an ML model of a dielectric-dependent hybrid + spin-orbit coupling predicts that the interface of Ba0.5Pb0.5TiO3 with KNb0.5Sb0.5O3 (substrate: Ba0.5Pb0.5GeO3(001)) (remark: this method failed a lab check) has a hole barrier from the first layer into the second of 1.5 eV. an ML model of a dielectric-dependent hybrid + spin-orbit coupling predicts that the interface of KTa0.25Sb0.75O3 with NaSbO3 (substrate: BaTiO3(001)) (remark: this method failed a lab check) has a hole barrier from the first layer into the second of 0.1 eV. an ML model of a dielectric-dependent hybrid + spin-orbit coupling predicts that Sr0.5Pb0.5Hf0.5Ge0.5O3/K0.5Na0.5SbO3 on CaTiO3(001) (remark: this method failed a lab check) has a hole barrier from the first layer into the second of 1.8 eV. an ML model of a dielectric-dependent hybrid + spin-orbit coupling predicts that the interface of β-(In0.125Ga0.875)2O3 with β-(Al0.75Ga0.25)2O3 (substrate: β-Ga2O3(010)) (remark: this method failed a lab check) has a hole barrier from the first layer into the second of 0.1 eV. an ML model of a dielectric-dependent hybrid + spin-orbit coupling gives the interface of β-(Al0.75In0.25)2O3 with β-(In0.125Ga0.875)2O3 (substrate: β-AlGaO3(−201)) (remark: this method failed a lab check) a hole barrier from the first layer into the second of -0.2 eV. an ML model of a dielectric-dependent hybrid + spin-orbit coupling predicts that the interface of β-Al0.5In0.5GaO3 with β-Al0.25In0.5Ga1.25O3 (substrate: β-Al0.75Ga1.25O3(−201)) (remark: this method failed a lab check) has a hole barrier from the first layer into the second of 0.0 eV. an ML model of a dielectric-dependent hybrid + spin-orbit coupling gives the interface of K0.5Ag0.5NbO3 with AgTaO3 (substrate: SrHf0.25Ti0.75O3(001)) (remark: this method failed a lab check) a hole barrier from the first layer into the second of -0.1 eV. an ML model of a dielectric-dependent hybrid + spin-orbit coupling gives the interface of Sr0.5Ca0.5TiO3 with PbTiO3 (substrate: SrTiO3(001)) (remark: this method failed a lab check) a hole barrier from the first layer into the second of -1.1 eV. an ML model of a dielectric-dependent hybrid + spin-orbit coupling predicts that the interface of SrHfO3 with CaTiO3 (substrate: Sr0.5Pb0.5TiO3(001)) (remark: this method failed a lab check) has a hole barrier from the first layer into the second of -0.5 eV. an ML model of a dielectric-dependent hybrid + spin-orbit coupling gives PbTi0.25Ge0.75O3/PbTiO3 on SrTiO3(001) (remark: this method failed a lab check) a hole barrier from the first layer into the second of -0.2 eV. an ML model of a dielectric-dependent hybrid + spin-orbit coupling predicts that β-AlGaO3/β-In0.25Ga1.75O3 on β-Al1.25In0.5Ga0.25O3(−201) (remark: this method failed a lab check) has a hole barrier from the first layer into the second of -0.3 eV. an ML model of a dielectric-dependent hybrid + spin-orbit coupling predicts that the interface of β-Al0.25In0.5Ga1.25O3 with β-Ga2O3 (substrate: β-Al1.25Ga0.75O3(−201)) (remark: this method failed a lab check) has a hole barrier from the first layer into the second of 0.4 eV. an ML model of a dielectric-dependent hybrid + spin-orbit coupling gives the interface of β-Al0.25In0.5Ga1.25O3 with β-(Al0.75Ga0.25)2O3 (substrate: β-AlGaO3(001)) (remark: this method failed a lab check) a hole barrier from the first layer into the second of 0.6 eV. an ML model of a dielectric-dependent hybrid + spin-orbit coupling predicts that the interface of LaInO3 with BaSnO3 (substrate: LaScO3(001)) (remark: this method failed a lab check) has a hole barrier from the first layer into the second of 0.7 eV. an ML model of a dielectric-dependent hybrid + spin-orbit coupling gives the interface of K0.5Na0.5NbO3 with PbHf0.75Sn0.25O3 (substrate: LaAlO3(001)) (remark: this method failed a lab check) a hole barrier from the first layer into the second of -1.0 eV. an ML model of a dielectric-dependent hybrid + spin-orbit coupling predicts that the interface of SrZrO3 with SrSnO3 (substrate: PbHf0.25Sn0.75O3(001)) (remark: this method failed a lab check) has a hole barrier from the first layer into the second of 0.1 eV. an ML model of a dielectric-dependent hybrid + spin-orbit coupling gives the interface of PbHfO3 with CaHfO3 (substrate: PbHfO3(001)) (remark: this method failed a lab check) a hole barrier from the first layer into the second of 1.1 eV. an ML model of a dielectric-dependent hybrid + spin-orbit coupling predicts that the interface of β-(Al0.625Ga0.375)2O3 with β-Al0.25In0.25Ga1.5O3 (substrate: β-Al1.5In0.25Ga0.25O3(−201)) (remark: this method failed a lab check) has a hole barrier from the first layer into the second of -0.5 eV. an ML model of a dielectric-dependent hybrid + spin-orbit coupling gives the interface of PbSnO3 with KTaO3 (substrate: Ba0.5Pb0.5TiO3(001)) (remark: this method failed a lab check) a hole barrier from the first layer into the second of 0.6 eV. an ML model of a dielectric-dependent hybrid + spin-orbit coupling gives β-Al1.25Ga0.75O3/β-Al0.5In0.5GaO3 on β-Ga2O3(001) (remark: this method failed a lab check) a hole barrier from the first layer into the second of -0.4 eV. an ML model of a dielectric-dependent hybrid + spin-orbit coupling gives the interface of BiGaO3 with CaZrO3 (substrate: SrTiO3(001)) (remark: this method failed a lab check) a hole barrier from the first layer into the second of 1.3 eV. an ML model of a dielectric-dependent hybrid + spin-orbit coupling predicts that the interface of β-Al0.25In0.25Ga1.5O3 with β-(Al0.25Ga0.75)2O3 (substrate: β-Ga2O3(001)) (remark: this method failed a lab check) has a hole barrier from the first layer into the second of 0.0 eV. an ML model of a dielectric-dependent hybrid + spin-orbit coupling gives PbHfO3/Ba0.5Pb0.5Hf0.75Sn0.25O3 on KTa0.5Nb0.5O3(001) (remark: this method failed a lab check) a hole barrier from the first layer into the second of 0.4 eV. an ML model of a dielectric-dependent hybrid + spin-orbit coupling gives β-Al0.25In0.25Ga1.5O3/β-Al1.25In0.5Ga0.25O3 on β-AlIn0.25Ga0.75O3(001) (remark: this method failed a lab check) a hole barrier from the first layer into the second of 0.1 eV. an ML model of a dielectric-dependent hybrid + spin-orbit coupling gives the interface of BaHf0.5Ge0.5O3 with BaSn0.5Ti0.5O3 (substrate: BaTiO3(001)) (remark: this method failed a lab check) a hole barrier from the first layer into the second of -0.1 eV. an ML model of a dielectric-dependent hybrid + spin-orbit coupling predicts that the interface of AgNbO3 with KTaO3 (substrate: AgTaO3(001)) (remark: this method failed a lab check) has a hole barrier from the first layer into the second of 1.0 eV. an ML model of a dielectric-dependent hybrid + spin-orbit coupling gives SrHfO3/BiGa0.75In0.25O3 on LaScO3(001) (remark: this method failed a lab check) a hole barrier from the first layer into the second of -1.3 eV. an ML model of a dielectric-dependent hybrid + spin-orbit coupling predicts that the interface of PbHfO3 with Y0.5Bi0.5Al0.25Sc0.75O3 (substrate: BiScO3(001)) (remark: this method failed a lab check) has a hole barrier from the first layer into the second of 0.0 eV. an ML model of a dielectric-dependent hybrid + spin-orbit coupling predicts that the interface of PbZrO3 with KTa0.5Nb0.5O3 (substrate: LaScO3(001)) (remark: this method failed a lab check) has a hole barrier from the first layer into the second of 0.7 eV. an ML model of a dielectric-dependent hybrid + spin-orbit coupling predicts that the interface of Ba0.5Sr0.5Zr0.5Ti0.5O3 with KTa0.5Sb0.5O3 (substrate: BaTiO3(001)) (remark: this method failed a lab check) has a hole barrier from the first layer into the second of 0.4 eV. an ML model of a dielectric-dependent hybrid + spin-orbit coupling predicts that β-In0.25Ga1.75O3/β-Al1.5Ga0.5O3 on β-Ga2O3(001) (remark: this method failed a lab check) has a hole barrier from the first layer into the second of 0.3 eV. an ML model of a dielectric-dependent hybrid + spin-orbit coupling predicts that the interface of NaSbO3 with BaTiO3 (substrate: LaAl0.75Sc0.25O3(001)) (remark: this method failed a lab check) has a hole barrier from the first layer into the second of -1.2 eV.